Estimated by a model fitted to DFT

{"compound": "β-Si3N4", "system": "nearest-neighbor pair of a Si_N substitution and a Sb atom occupying a Si site", "method": "ML-predicted HSE06", "remark": "shallow levels aren't counted", "transition level above valence band (0/-1) [eV]": 3.79}
{"compound": "zinc-blende InP", "system": "single F atom replacing P as a nearest neighbour of the Si_In substitutional defect", "method": "surrogate HSE06", "remark": "shallow levels aren't counted", "transition level for 0/-1 relative to the VBM [eV]": 1.32}
{"compound": "Si2N2O", "space_group": "Cmc21", "system": "titanium atom occupying a silicon site next to yttrium in place of one silicon atom", "method": "estimated HSE06", "remark": "shallow levels aren't counted", "position of the 0/-1 level above the VBM [eV]": 1.47}
{"compound": "InGaZnO4", "space_group": "P2/m", "system": "Y_Zn-V_Ga complex, an ordered alloy", "method": "surrogate HSE06", "remark": "shallow levels aren't counted", "position of the -1/-2 level above the VBM [eV]": 1.38}
{"compound": "monoclinic ZrO2", "system": "B at a Zr site paired with W replacing a Zr atom", "method": "surrogate HSE06", "remark": "shallow levels aren't counted", "ε(-2/-3) referenced to the valence band edge [eV]": 5.06}
{"compound": "hafnon, HfSiO4", "system": "Al on Hf's site next to K on Hf's site", "method": "ML-estimated HSE06", "remark": "shallow levels aren't counted", "ε(-3/-4) above the valence band maximum [eV]": 2.68}
{"compound": "alpha-Al2O3", "system": "Fe substituting for Al paired with a Cu interstitial", "method": "ML-predicted HSE06", "remark": "shallow levels aren't counted", "+1/0 thermodynamic level (from VBM) [eV]": 3.68}
{"compound": "diamond-cubic Ge", "system": "nearest-neighbour pair of In at a site normally held by Ge and Cu on the Ge sublattice", "method": "ML-HSE06", "remark": "shallow levels aren't counted", "energy of the 0/-1 transition above the valence band top [eV]": 0.05}
{"compound": "4H-SiC", "system": "N_C-Sb_Si pair", "method": "ML-HSE06", "remark": "shallow levels aren't counted", "ε(+1/0) above the valence band maximum [eV]": 2.18}
{"compound": "polar orthorhombic HfO2", "system": "W on the Hf sublattice and the C_Hf substitutional defect side by side", "method": "ML-predicted HSE06", "remark": "shallow levels aren't counted", "ε(-3/-4) above the valence band maximum [eV]": 5}
{"compound": "rutile GeO₂", "system": "defect pair of fluorine at an interstitial site and vanadium at an interstitial site", "method": "estimated HSE", "remark": "shallow levels aren't counted", "transition level above valence band (+1/0) [eV]": 3.2}
{"compound": "wurtzite GaN", "system": "C-on-Ga substitution with interstitial Co as its nearest neighbour", "method": "ML-estimated HSE06", "remark": "shallow levels aren't counted", "+2/+1 thermodynamic level (from VBM) [eV]": 2.69}
{"compound": "h-BN", "system": "nearest-neighbor pair of a manganese interstitial and a zinc atom occupying a boron site", "method": "ML-estimated HSE06", "remark": "shallow levels aren't counted", "transition level above valence band (+2/+1) [eV]": 0.04}
{"compound": "molybdenite (MoS2)", "space_group": "P63/mmc", "system": "aluminum in place of one molybdenum atom next to substitutional lanthanum on the molybdenum sublattice", "method": "ML-predicted HSE06", "remark": "shallow levels aren't counted", "-1/-2 level, VBM-referenced [eV]": 0.74}
{"compound": "β-Ga2O3", "system": "Zn on Ga's site next to interstitial C", "method": "ML-estimated HSE06", "remark": "shallow levels aren't counted", "transition level above valence band (0/-1) [eV]": 3.83}
{"compound": "Hf0.5Zr0.5O2 in hafnia's polar orthorhombic form, with Hf and Zr in alternate (001) planes", "system": "nearest-neighbor pair of strontium in place of one hafnium atom and silicon substituting for zirconium", "method": "ML-estimated HSE06", "remark": "shallow levels aren't counted", "transition level for 0/-2 relative to the VBM [eV]": 1.57}